{"formula": "orthorhombic La6Pd2Zr", "sg": "Fmmm", "xc": "ML-r2SCAN+rVV10", "plasma frequency ωp [eV]": 3.09}
{"formula": "monoclinic LaMgSi3Ir2Os", "sg": "C2/m", "xc": "ML-DFT-r2SCAN", "plasma frequency ωp [eV]": 3.48}